Crystal  Symmetry  Case  Theory  Remark  Result
Mg2SeS  P3m1  Al at the Mg position (Al_Mg)  ML-r²SCAN with HSE06 band edges  further charges may be stable  ε(+1/0) − E_v 3.65 eV
YCu2 on AlGaAs2(001)  -  -  ML-r²SCAN  -  specific interface energy γ_i -0.75 J/m²
Ni6As2B  Fm-3m  -  ML-r²SCAN  -  unscreened plasma frequency 4.32 eV
Mo (110) in contact with BaF2 (110)  -  -  ML-r²SCAN+rVV10 with HSE06 band edges  -  Φ_Bn 2.81 eV
Pt2Sn3 on c-BN(110)  -  -  ML-r²SCAN with HSE06 band edges  this method failed a lab check  Φ_Bn 2.31 eV
monolayer h-BN on HfTe2  -  -  ML-r²SCAN+rVV10  -  unrelaxed W_sep 0.25 J/m²
Pd2Be  Pnma  -  ML-r²SCAN  -  electrical resistivity at 300 K 6.2 μΩ·cm
La2Sc2Pt2O  I4/mmm  La and Pt on each other's sites, charge: 0  ML-r²SCAN  -  defect formation energy E_form of a closely spaced antisite pair 4.63 eV
kesterite-type Cu2ZnSnS4  -  Sb at the Sn position (Sb_Sn)  ML-r²SCAN with HSE06 band edges  further charges may be stable  ε(+1/0) − E_v 0.66 eV
LiGaW2O8  P2/c  F at the O position (F_O)  ML-HSE06  further charges may be stable  ε(+1/0) − E_v 3.80 eV
AgAlSe2  Pna21  Se vacancy  ML-DD-RSH-CAM  further charges may be stable  ε(0/-1) − E_v 2.46 eV
KNa3Si4H15  P21/m  -  ML-r²SCAN  -  predicted E_g 2.96 eV